{"compound": "Nb4C5", "space_group": "Pm", "method": "ML-r²SCAN", "bulk resistivity at room temperature [μΩ·cm]": 45}
{"compound": "Ca2LaMg", "space_group": "I4/mmm", "method": "ML-r²SCAN", "Drude plasma energy ħΩ_p [eV]": 2.1}
{"compound": "KTlIn6S10", "space_group": "Pmmn", "method": "ML-r²SCAN", "mh* [mₑ]": 1.9}
{"compound": "LaScO3", "space_group": "Pnma", "system": "O_i", "method": "ML-HSE06", "remark": "further charges may be stable", "trap level Et − Ev (+1/0) [eV]": 0.5}